Machine-learning estimates, not calculations

* monoclinic HfO₂ [P2₁/c], Sr-on-Hf substitution next to a Fe interstitial: estimated HSE (remark: shallow levels aren't counted) transition level above valence band (-1/-2) 4.15 eV
* 3C-SiC [F-43m], B on C's site next to Ge on Si's site: ML-estimated HSE (remark: shallow levels aren't counted) transition level above valence band (+1/0) 0.16 eV